Estimates for ideal, clean interfaces

ML-predicted r²SCAN+rVV10 run on I4/mmm Pt2Si(112) on I4/mcm BaTe2(112) (remark: this method failed a lab check: work of separation) finished: work of separation (WoS) = 1.3 J m⁻²
ML-predicted r²SCAN+rVV10 run on hexagonal La(0001)/rhombohedral Cs2O(0001) (remark: this method failed a lab check: work of separation) finished: work of separation (WoS) = 0.32 J m⁻²
ML-predicted r²SCAN+rVV10 run on hexagonal SrAg5(0001)/cubic ThN(111) finished: work of separation (WoS) = 2.41 J m⁻²
ML-predicted r²SCAN+rVV10 run on cubic TiN(100)/cubic Nb3Sn(100) finished: work of separation (WoS) = 1.97 J m⁻²
ML-predicted r²SCAN+rVV10 run on cubic Fe(100)/AlB2-type YbSi2(11-20) finished: work of separation (WoS) = 3.71 J m⁻²
ML-predicted r²SCAN+rVV10 run on CsCl-type TbZn(110)/tetragonal TaAs(001) finished: work of separation (WoS) = 3.29 J m⁻²
ML-predicted r²SCAN+rVV10 run on I41/a CaMoO4(001) on F-43m ZnS(110) finished: work of separation (WoS) = 0.41 J m⁻²
ML-predicted r²SCAN+rVV10 run on monoclinic Y2Si2O7(110)/monoclinic Ba2ZnO3(001) finished: work of separation (WoS) = 1.41 J m⁻²